Estimates, from a fitted model

Columns: ML-estimated volume per atom [Å³]; ML-estimated melting point [kelvin]; ML-estimated Debye temperature [kelvin]; ML-estimated thermal conductivity [W/(m K)]; ML-estimated ΔH_f [eV/atom]
Al2HfO4F2, 10.4 2000 604 7.1 -3.76
NaSnAuS3, 24 860 162 0.82 -0.60
RbBa4Ta3B2O15, 14.6 1900 350 1.43 -3.15
KGaH3C6Cl5, 18.9 460 184 1.33 -0.53
Cd2Ni, 18.1 890 235 72 -0.06
Cr2Sr2CsF11 (I4/mmm, #139), 16.3 1300 306 1.24 -3.48
CsSrV5Cu2O16, 15.1 1300 339 1.71 -2.28
RbGa, 38 770 148 1.72 -0.17
MnDySe2ClO6 (P-1, #2), 15.8 1100 286 1.48 -1.90
Sc3Re2Si2.4Ge0.6, 16.9 2100 379 4.12 -0.77
Eu0.3Cd0.7HfSe3, 26 1500 196 0.93 -1.37
NbAg3Se4, 28 1100 159 0.99 -0.45
Mg3P4H20C4N2O12, 9.6 640 423 1.68 -1.29
Ti3Al0.5Ga0.5C2, 12.6 2400 713 26.2 -0.86
SbP6S8Cl5, 26 490 182 1.58 -0.44
TeSe6Cl14, 29 390 139 0.75 -0.46
CaLaZnTaO6, 12.6 2000 414 1.94 -3.17
RuYCa2O6 (Fm-3m, #225), 12.7 2100 502 3.29 -2.76
Ti6H5AlBr2O, 12.6 1300 417 2.21 -0.94
KBaPtS3, 27 1200 191 1.26 -1.34
CsCa(NO2)3, 14.7 720 265 1.43 -1.13
Ce2LiBr7, 30 930 166 0.72 -2.16
Ni3Bi2O6, 12.4 1500 341 2.86 -1.23
GdLiF4, 12.3 1200 364 4.30 -4.03
NaCuBi, 24 770 180 15.9 -0.15
H12OsN5Br3O, 11.6 450 229 1.34 -0.30
CdPrSi, 23 1500 299 4.35 -0.61
Cd2Na2S3O12, 12.6 1100 368 1.94 -1.74
RuH3CO5, 9.7 710 364 3.33 -1.14
HfCuGeP, 15.6 1600 385 20.6 -0.70
CoH6Br4O6, 14.8 430 208 1.53 -0.58
Ti2Gd2Se, 23 1700 256 5.4 -0.85